Output of a DFT surrogate for materials that may not exist.

Formula; Space group; Functional; G [GPa]
rhombohedral LaY2O4; #166; ML-DFT-r2SCAN; 53
Ca2NiSbN; P4/mmm; ML-DFT-r2SCAN; 44.8
orthorhombic RbLaBeTe3; #63; ML-DFT-r2SCAN; 8.7
hexagonal Au2TiSn; #194; ML-r²SCAN+rVV10; 31.6
monoclinic Mg3FeInN4; #4; ML-DFT-r2SCAN; 69
orthorhombic Yb3EuBe39Rh2; #65; ML-DFT-r2SCAN; 107
monoclinic VNi; #11; ML-DFT-r2SCAN; 75
monoclinic CuGa8Mo2; #12; ML-DFT-r2SCAN; 64